Q: What does ML-r²SCAN+rVV10 give for amorphous Ge46Zn37Si17 oxide (remark: a learned potential made the glass)?
A: The E_form is -1.92 eV per atom.

Q: What does ML-r2SCAN meta-GGA give for orthorhombic Hf₃CP (012) (Fddd, #70)?
A: The γ_surf is 2.11 J/m2.

Q: What does ML-r²SCAN+rVV10 give for monoclinic BaLaSb₂Te₆ (P2₁/c, #14)?
A: The shear elastic modulus is 17.0 GPa.

Task: estimate the ML-r²SCAN+rVV10 with HSE06 band edges result for a Mg₂Ge (110)/SiC (110) [F4̄3m] heterostructure.
Answer: VBO (film relative to the substrate) 1.58 eV

Q: What does ML-r²SCAN+rVV10 give for ML PdSe₂ contacted by 1T-TaSe₂?
A: The unrelaxed interfacial cleavage energy is 0.28 J/m2.

Q: What does ML-r²SCAN+rVV10 with HSE06 band edges give for an Ag₂SiS₃ (001)/cubic GaN (110) heterostructure?
A: The VBO (film relative to the substrate) is 0.39 eV.

Task: estimate the ML-HSE06 hybrid DFT result for monoclinic sodium tetrabromogallate (010) (P2₁/c, #14) (from the bulk band edges).
Answer: E_vac − E_VBM 7.97 eV

Q: What does ML-r2SCAN meta-GGA give for trigonal Fe₂Pd₃Pt₂Au₅ (P3̄m1, #164)?
A: The plasma frequency is 5.45 eV.